Estimates, from a fitted model

For each compound: ML-estimated linear thermal expansion coefficient [ppm/°C]; ML-estimated characteristic Debye temperature [K]; ML-estimated Young's modulus [GPa]
Mo₀.₅₃P₀.₄₇, 6.8 566 340
Pt(TeO₄)₂, 7.5 429 180
Tb2BiTe2, 13.9 177 66
In₄Sn₃S₁₂, 12.2 231 52
GdCO₃F, 12.2 421 120
Cu₆In₅, 18.7 256 100
Rh0.02Co0.98As3, 8.8 413 210
NaCdH₃ (Pm3̄m, cubic), 32.8 287 37